Rough figures, taken from calculations and perturbed at random.

Note that the approximate r2SCAN metastable transition level above valence band (+1/0) for a H–vacancy defect pair (H_i–Va_O) in monoclinic HfO2 (remark: the atom fills the vacancy) is about 4.23 eV.
With the approximate r2SCAN functional, the metastable transition level above valence band (+2/+1) for N on O's site next to interstitial H in HfO2 (Pca21) works out to about 1.25 eV.
If approximate r2SCAN is used for an oxygen divacancy (Va_O–Va_O) in alpha-quartz GeO2 (remark: v_O–v_O(+2) may not be converged), the resulting metastable transition level above valence band (+2/+1) is 2.04 eV.
Our approximate HSE06 estimate of the metastable transition level above valence band (-5/-6) for an O–Ta defect pair (O_i–Ta_Hf) in ordered Hf0.5Zr0.5O2 (Pc, no. 7, an ordered alloy) is 5.50 eV.
The short answer is that the approximate PBE0 metastable transition level above valence band (+5/+4) for C on O's site next to Hf on Ga's site in β-Ga2O3 (C2/m) (remark: C_O–Hf_Ga(+5) may not be converged; the host may rearrange around C_O–Hf_Ga(+5)) is 1.9 eV.
Result for N on O's site next to a vacancy of O in bixbyite In2O3 (Ia-3), approximate r2SCAN level, metastable transition level above valence band (+2/+1): 0.2 eV.
Estimated metastable transition level above valence band (+2/+1) for a vacancy–P defect pair (Va_O–P_Si) in hafnon (HfSiO4) (approximate HSE06): about 1.9 eV.
Modelling a Si–Ga defect pair (Si_Hf–Ga_Hf) in ordered Hf0.5Zr0.5O2 (Pc, no. 7, an ordered alloy) (remark: some electrons of Ga_Hf–Si_Hf(-3) may be the host's own) with approximate HSE06, one finds that the metastable transition level above valence band (-2/-3) is 4.88 eV.
For the metastable transition level above valence band (+1/0) of a silicon–oxygen divacancy (Va_Si–Va_O) in α-quartz SiO2, approximate PBE0 yields about 1.93 eV.
Note that the approximate HSE06 metastable transition level above valence band (+3/+2) for a Zr–C defect pair (Zr_Al–C_N) in wurtzite AlN is about 0.03 eV.
Our approximate r2SCAN estimate of the metastable transition level above valence band (0/-1) for a Sr–N defect pair (Sr_La–N_O) in hexagonal La2O3 (P-3m1, no. 164) (remark: the host may rearrange around N_O–Sr_La(0)) is about 1.08 eV.
The approximate r2SCAN data give the metastable transition level above valence band (+1/0) for a vacancy–N defect pair (Va_Se–N_Se) in sphalerite ZnSe as 1.69 eV.
For a vacancy–F defect pair (Va_Sn–F_O) in rutile SnO2 (P42/mnm, no. 136) (remark: the host may rearrange around F_O–v_Sn(0); F_O–v_Sn can rearrange into a lower defect), approximate HSE06 gives the metastable transition level above valence band (0/-1) as 2.0 eV.
Method: approximate r2SCAN; property: metastable transition level above valence band (+2/+1); structure: a C–C defect pair (C_O–C_O) in ordered Hf0.5Zr0.5O2 (Pc, no. 7, an ordered alloy) (remark: a level of C_O–C_O may be missing); value: about 2.33 eV.
Next is a Ca–Ca defect pair (Ca_Hf–Ca_Hf) in monoclinic HfO2 (remark: the host may rearrange around Ca_Hf–Ca_Hf(-2)), where approximate HSE06 puts the metastable transition level above valence band (-2/-3) at 2.30 eV.
Using approximate r2SCAN, we find that the metastable transition level above valence band (0/-1) for Ti on Si's site next to interstitial H in 4H-SiC (P63mc) is about 0.6 eV.
We report the approximate HSE06 metastable transition level above valence band (+1/0) for Mg on Hf's site next to a vacancy of O in HfO2 (Pca21) as 0.82 eV.
